{"formula": "Zr-ended CaZrO3(010) (orthorhombic perovskite structure) with a Cr(110) overlayer", "xc": "ML-r2SCAN+rVV10", "spacing [Å]": 1.46}
{"formula": "Sr3Al15Ni3OsRu2", "sg": "Imm2", "xc": "ML-r²SCAN", "unscreened plasma energy of free electrons [eV]": 3.17}
{"formula": "ZnMgS2", "sg": "P-4m2", "xc": "ML-r2SCAN+SOC", "valence spin splitting [meV]": 0.00}
{"formula": "Zr3Cu2Ir4", "sg": "C2/m", "xc": "ML-r²SCAN", "elastic constant (C11) [GPa]": 287}
{"formula": "Y2Ag2Te3Se", "sg": "Cm", "xc": "ML-r2SCAN+rVV10", "hole density of states mass [m_e]": 0.45}
{"formula": "Gd2SnO6", "sg": "P42/mnm", "xc": "ML-r²SCAN", "hole mass (in the ab plane) [m_e]": 2.19}
{"formula": "LaCaAuAl2", "sg": "Imm2", "xc": "ML-r²SCAN", "sunlight absorbed by an opaque piece [%]": 41.5}
{"formula": "GaAs0.9375P0.0625/Al0.125Ga0.875As0.25P0.75 heterostructure, pseudomorphic on In0.1875Ga0.8125Sb(001)", "xc": "ML-HSE06+SOC", "predicted second layer's gap [eV]": 0.317}